Machine-learning estimates, not calculations

[ML-estimated HSE06] molybdenite (MoS2) (space group P63/mmc), substitutional Ge on the Mo sublattice paired with a Mn_i interstitial (remark: shallow levels aren't counted): CBM-referenced depth of ε(+1/0) = 1.35 eV